Surrogate-model predictions for known or invented materials (not calculations).

[ML-r2SCAN+U] Mn(HfO3)2 (space group P21/c): electron band mass = 2.58 m_e
[ML-r2SCAN+rVV10] K₂PdSe₂ (space group Immm, #71): electron band mass = 0.63 m_e
[ML-r2SCAN] Li₂Ca₈O₉ (space group Fmm2, #42): electron band mass = 0.68 m_e
[ML-r2SCAN] Y₂Nb₂Ir₂O₁₃ (space group P2₁2₁2₁, #19): electron band mass = 11.1 m_e
[ML-r2SCAN+rVV10] AgMnP2O6 (space group P2/c): electron band mass = 0.61 m_e
[ML-r2SCAN+rVV10] Ba4GeF4 (space group P42/nmc): electron band mass = 0.65 m_e
[ML-r2SCAN+rVV10] La(O2)F4 (space group P-1): electron band mass = 10.4 m_e
[ML-r2SCAN] AlPaTiO₆ (space group P-31c, #163): electron band mass = 8.5 m_e
[ML-r2SCAN] ScFeAg₄B₂O₈ (space group R3m, #160): electron band mass = 1.20 m_e
[ML-r2SCAN+U] Ca₄V₃O₇ (space group Immm, #71): electron band mass = 1.05 m_e
[ML-r2SCAN+rVV10] Ni2B8PtS14 (space group P-3): electron band mass = 1.86 m_e
[ML-r2SCAN+U] ZnMnIn₂O₆ (space group R3, #146): electron band mass = 1.57 m_e